Crystal; Space group; Theory; Average electron effective mass [mₑ]
monoclinic C₄H₅N₉Zn; P2₁/c, no. 14; ML-r2SCAN+rVV10; 7
orthorhombic Ca1 Fe6 O11 V1; Pnma, no. 62; ML-r2SCAN+U; 4
Ba10(PO4)6S; P-3; ML-r2SCAN meta-GGA; 1.2
SrInO3; C2/c; ML-r2SCAN meta-GGA; 0.6
triclinic Cl15 I4 K5 Mg6 Zn1; P1̄, no. 2; ML-r2SCAN+rVV10; 0.5
orthorhombic Co1 Mo1 O6 Te1; P2₁2₁2, no. 18; ML-r2SCAN+U+rVV10; 2.0
triclinic C₁₁H₁₁ClO₆; P1̄, no. 2; ML-r2SCAN+rVV10; 8
tetragonal H₃₁Au₂C₂₇N₄O₂; P4/nmm, no. 129; ML-r2SCAN+rVV10; 4
cubic La1 O6 Y3; Ia3̄, no. 206; ML-r2SCAN meta-GGA; 0.6
rhombohedral Br3 I1 La4 O16 Ti6; R3̄, no. 148; ML-r2SCAN+rVV10, without spin-orbit coupling, over all directions; 4
orthorhombic B1 F6 P1; Pna2₁, no. 33; ML-r2SCAN+rVV10; 2.3
triclinic Cu6 Ge3 Mg1 S12 Zn2; P1̄, no. 2; ML-r2SCAN meta-GGA; 0.20
monoclinic Br1 Cl1 Pd1; C2/m, no. 12; ML-r2SCAN+U+rVV10; 0.8
tetragonal Ag1 Au1 Cl4 Cs2 I2; I4/mmm, no. 139; ML-r2SCAN+rVV10; 0.3
H35C31N3O6; C2/m; ML-r2SCAN+rVV10; 10
KYCdF6; P-31c; ML-r2SCAN+rVV10; 0.7
monoclinic C₇H₁₇Br₂MnNO₄; P2₁, no. 4; ML-r2SCAN+rVV10; 17
Rb14NbZn7In7As18; C2/m; ML-r2SCAN+rVV10; 0.7
monoclinic Mg1 O16 Si2 Ti3 V2; C2/m, no. 12; ML-r2SCAN meta-GGA; 3
triclinic As1 Ga1 O14 Te2 Tl4 Zn2; P1̄, no. 2; ML-r2SCAN meta-GGA; 0.5
monoclinic Ag1 Cr1 Cu1 F6; P2/m, no. 10; ML-r2SCAN+U; 14
KLaF4; P4/mmm; ML-r2SCAN meta-GGA; 7
RbMgBrCl2; P1; ML-r2SCAN+rVV10; 0.4
rhombohedral Be1 Hg1 Se2; R3m, no. 160; ML-r2SCAN+rVV10; 0.12